Task: estimate the ML-r2SCAN and r2SCAN+rVV10 result for Sn₂CaTe₃ in No. 86.
Answer: electronic permittivity 14.4

Task: estimate the ML-r2SCAN result for Al₄Sm₃NdO₁₂ in No. 121.
Answer: electronic permittivity by r2SCAN 4.10

Q: What does ML-r2SCAN give for Ac2UCd4MoO13 in P1?
A: The electronic permittivity is 4.63.

Q: What does ML-HSE06 give for SnCaBi₂O₆ in No. 146?
A: The electronic permittivity is 4.73.

Task: estimate the ML-r2SCAN result for Ba₄OF₆ in No. 186.
Answer: electronic permittivity 2.46

Q: What does ML-r2SCAN give for CrV₂Sc₃H₃O₁₁ in No. 164?
A: The electronic permittivity by r2SCAN is 4.42.

Q: What does ML-r2SCAN give for Ba2As3Pt2NO10 in Pccm?
A: The electronic permittivity by r2SCAN is 3.77.

Q: What does ML-HSE06 give for AgNa₃S₂ in No. 72?
A: The electronic permittivity is 3.76.

Task: estimate the ML-r2SCAN result for Sn₂Ti₃Hf₃O₁₆ in No. 15.
Answer: electronic permittivity by r2SCAN 4.99

Q: What does ML-r2SCAN and r2SCAN+rVV10 give for Ho2HSIO in C2/m?
A: The electronic permittivity is 5.02.

Q: What does ML-r2SCAN and r2SCAN+rVV10 give for AcAs₃S₆ in No. 11?
A: The electronic permittivity is 9.0.

Task: estimate the ML-r2SCAN and HSE06 result for V₂SrBaO₇ in No. 62.
Answer: electronic permittivity 3.29